A fitted model's guesses for real and hypothetical materials (not simulated directly).

According to ML-r²SCAN+rVV10, CaSbS2 in P4/mmm, tetragonal has a ρλ along the worst axis of 31.1 ×10⁻¹⁶ Ω m².
According to ML-r2SCAN, ZnTl4Bi in C2/m, monoclinic has a ρλ along the worst axis of 22.8 ×10⁻¹⁶ Ω m².
According to ML-r2SCAN, Y2FeIn8 in P4/mmm, tetragonal has a ρλ along the worst axis of 30.8 ×10⁻¹⁶ Ω m².
At the ML-r2SCAN level, TbPt2Al2 in Pmmn, orthorhombic shows a ρλ along the worst axis of 31.9 ×10⁻¹⁶ Ω m².
At the ML-r²SCAN+rVV10 level, La2Mn2I in P-6m2, hexagonal shows a ρλ along the worst axis of 124 ×10⁻¹⁶ Ω m².
According to ML-r2SCAN, Ag7Zn4Ge in C2/m, monoclinic has a ρλ along the worst axis of 14.1 ×10⁻¹⁶ Ω m².
According to ML-r2SCAN, Cu2P3S3 in P-3m1, trigonal has a ρλ along the worst axis of 115 ×10⁻¹⁶ Ω m².
According to ML-r²SCAN+rVV10, Ca2Y3SnSe3N2 in R3m has a ρλ along the worst axis of 420 ×10⁻¹⁶ Ω m².
At the ML-r2SCAN level, Ti5PtPd4 in P4/mmm, tetragonal shows a ρλ along the worst axis of 12.9 ×10⁻¹⁶ Ω m².
At the ML-r2SCAN level, Ca2Ga6Al in Cm, monoclinic shows a ρλ along the worst axis of 34.7 ×10⁻¹⁶ Ω m².
According to ML-r²SCAN+rVV10, IrPtSnSiSb in P21, monoclinic has a ρλ along the worst axis of 34.8 ×10⁻¹⁶ Ω m².
At the ML-r2SCAN level, MgHfPd4Zn2 in P4/mmm, tetragonal shows a ρλ along the worst axis of 15.6 ×10⁻¹⁶ Ω m².
According to ML-r2SCAN, HfZr5Zn6 in Cmmm has a ρλ along the worst axis of 63 ×10⁻¹⁶ Ω m².
At the ML-r2SCAN level, Zr2Sb5Si in Pbam shows a ρλ along the worst axis of 48.8 ×10⁻¹⁶ Ω m².
At the ML-r2SCAN level, MgMnNiSnPt in P3m1, trigonal shows a ρλ along the worst axis of 18.2 ×10⁻¹⁶ Ω m².
According to ML-r2SCAN, CaPt7Sb2P2 in I4/mmm has a ρλ along the worst axis of 24.8 ×10⁻¹⁶ Ω m².
According to ML-r2SCAN, Co4IrCu2Al in R-3m, rhombohedral has a ρλ along the worst axis of 15.4 ×10⁻¹⁶ Ω m².
At the ML-r2SCAN level, Mg2Ir in I4/mcm, tetragonal shows a ρλ along the worst axis of 17.3 ×10⁻¹⁶ Ω m².
At the ML-r²SCAN+rVV10 level, CaRa5As2 in Pbam, orthorhombic shows a ρλ along the worst axis of 172 ×10⁻¹⁶ Ω m².
At the ML-r2SCAN level, V8O2Co3 in C2/m, monoclinic shows a ρλ along the worst axis of 28.5 ×10⁻¹⁶ Ω m².
According to ML-r2SCAN, Ga2Pd5Si3 in P-3, trigonal has a ρλ along the worst axis of 28.9 ×10⁻¹⁶ Ω m².
According to ML-r2SCAN, ZrRh4Ir in Cmmm, orthorhombic has a ρλ along the worst axis of 9.7 ×10⁻¹⁶ Ω m².
At the ML-r²SCAN+U level, MnSb2IrO8 in Cmmm, orthorhombic shows a ρλ along the worst axis of 154 ×10⁻¹⁶ Ω m².
According to ML-r2SCAN, CuNiAl4 in Pmma, orthorhombic has a ρλ along the worst axis of 18.8 ×10⁻¹⁶ Ω m².
At the ML-r2SCAN level, Y2CuRh4Ga3 in P-4m2, tetragonal shows a ρλ along the worst axis of 29.2 ×10⁻¹⁶ Ω m².
At the ML-r2SCAN level, MgZr4Sc4In6Ag in P4/nmm shows a ρλ along the worst axis of 46.9 ×10⁻¹⁶ Ω m².
At the ML-r2SCAN level, PdCuHf6 in C2/m shows a ρλ along the worst axis of 22.3 ×10⁻¹⁶ Ω m².
According to ML-r2SCAN, Ag2Au5Ge2 in P-1, triclinic has a ρλ along the worst axis of 21.2 ×10⁻¹⁶ Ω m².
According to ML-r2SCAN, Ca2NiCu in Amm2, orthorhombic has a ρλ along the worst axis of 28.0 ×10⁻¹⁶ Ω m².
At the ML-r2SCAN level, Hf4ZnGaC2 in P-6m2, hexagonal shows a ρλ along the worst axis of 64 ×10⁻¹⁶ Ω m².
At the ML-r²SCAN+rVV10 level, Ta2IrTe6 in C2/m shows a ρλ along the worst axis of 103 ×10⁻¹⁶ Ω m².
According to ML-r2SCAN, Y2Cu3Ge in Fmmm, orthorhombic has a ρλ along the worst axis of 23.1 ×10⁻¹⁶ Ω m².